Estimated by a model fitted to DFT

- PdTe (0001)/LaPd3 (100) stack: surrogate r2SCAN+rVV10 work per unit area to separate the interface into two free surfaces 2.54 J/m²
- R32 Ni3S2(21-31) on Cmcm CaAg(111): surrogate r2SCAN+rVV10 work per unit area to separate the interface into two free surfaces 1.81 J/m²
- TaTe2 (20-1)/BaMg2P2 (0001) stack: surrogate r2SCAN+rVV10 (remark: this method failed a lab check: work of separation) work per unit area to separate the interface into two free surfaces 0.54 J/m²
- YAg (110)/ZrB12 (100) stack: surrogate r2SCAN+rVV10 work per unit area to separate the interface into two free surfaces 3.43 J/m²
- tetragonal BaTiO3 (100)/Mg2Sn (111) stack: surrogate r2SCAN+rVV10 work per unit area to separate the interface into two free surfaces 1.46 J/m²
- TbTe (100)/Na2HgO2 (110) stack: surrogate r2SCAN+rVV10 (remark: this method failed a lab check: work of separation) work per unit area to separate the interface into two free surfaces 1.05 J/m²
- Cmcm ScGe2(001) on Pm-3m ScRh3(100): surrogate r2SCAN+rVV10 work per unit area to separate the interface into two free surfaces 4.6 J/m²
- Ag3Sn (001)/Ti (10-10) stack: surrogate r2SCAN+rVV10 work per unit area to separate the interface into two free surfaces 3.34 J/m²
- HfRu (110)/GdVO4 (100) stack: surrogate r2SCAN+rVV10 (remark: this method failed a lab check: work of separation) work per unit area to separate the interface into two free surfaces 2.01 J/m²
- C2/m CoGe(110) on P-3m1 BaMg2Sb2(0001): surrogate r2SCAN+rVV10 (remark: this method failed a lab check: work of separation) work per unit area to separate the interface into two free surfaces 1.64 J/m²
- NiGe (011)/FePt (001) stack: surrogate r2SCAN+rVV10 work per unit area to separate the interface into two free surfaces 3.05 J/m²
- P6/mmm LaCu2(0001) on Fm-3m GdSb(100): surrogate r2SCAN+rVV10 work per unit area to separate the interface into two free surfaces 1.87 J/m²